A fitted model's guesses for possibly hypothetical materials:

* TcNa2Br6 in P2_1/c, No. 14: ML-r²SCAN+SOC spin-splitting energy ΔE (CB) 0.0 meV
* As10H4O4Hf in P-1, No. 2: ML-r²SCAN+SOC spin-splitting energy ΔE (CB) 0.0 meV
* Li7AsN4 in P4_2/nmc, No. 137: ML-r²SCAN+SOC spin-splitting energy ΔE (CB) 0.0 meV
* SrTa2O3(AsO4)2 in R-3m: ML-r²SCAN+SOC spin-splitting energy ΔE (CB) 0.0 meV
* Bi2Na2TeSe3 in P2_1, No. 4: ML-r²SCAN+SOC spin-splitting energy ΔE (CB) 74.5 meV
* Ce4La2O11 in C2/m, No. 12: ML-r²SCAN+SOC spin-splitting energy ΔE (CB) 0.0 meV
* FrHgF3 in Pm-3m: ML-r²SCAN+SOC spin-splitting energy ΔE (CB) 0.0 meV
* Ca4P2BrCl in P2/m, No. 10: ML-r²SCAN+SOC spin-splitting energy ΔE (CB) 0.0 meV
* BP3O9 in Cc, No. 9: ML-r²SCAN+SOC spin-splitting energy ΔE (CB) 0.0 meV
* CuLiCsBr4 in P2_1/m, No. 11: ML-r²SCAN+SOC spin-splitting energy ΔE (CB) 0.0 meV
* SrAs3O8 in C2/m: ML-r²SCAN+SOC spin-splitting energy ΔE (CB) 0.0 meV
* BiSbF6 in Cm: ML-r²SCAN+SOC spin-splitting energy ΔE (CB) 146.3 meV
* ThAg2CaF8 in Pmmm, No. 47: ML-r²SCAN+SOC spin-splitting energy ΔE (CB) 0.0 meV
* RbN3 in P4/mmm, No. 123: ML-r²SCAN+SOC spin-splitting energy ΔE (CB) 0.0 meV
* FrYC2O6 in C2/c, No. 15: ML-r²SCAN+SOC spin-splitting energy ΔE (CB) 0.0 meV
* KNaIn2Cl8 in I-4m2: ML-r²SCAN+SOC spin-splitting energy ΔE (CB) 0.0 meV
* Bi2Ba6GeTe in P2_1/c, No. 14: ML-r²SCAN+SOC spin-splitting energy ΔE (CB) 0.0 meV
* CeNaKCl6 in P-31c, No. 163: ML-r²SCAN+SOC spin-splitting energy ΔE (CB) 0.0 meV
* Si23H40N2S5 in P1, No. 1: ML-r²SCAN+SOC spin-splitting energy ΔE (CB) 0.2 meV
* Ag2RbSbS3 in P-1, No. 2: ML-r²SCAN+SOC spin-splitting energy ΔE (CB) 0.0 meV
* SnAs6Se10 in R-3m, No. 166: ML-r²SCAN+SOC spin-splitting energy ΔE (CB) 0.0 meV
* ZrLa3Cs3S8 in R-3m, No. 166: ML-r²SCAN+SOC spin-splitting energy ΔE (CB) 0.0 meV
* Cu2In31CaSi4O42 in P4/ncc, No. 130: ML-r²SCAN+SOC spin-splitting energy ΔE (CB) 0.0 meV
* NaSe2 in Pbca, No. 61: ML-r²SCAN+SOC spin-splitting energy ΔE (CB) 0.0 meV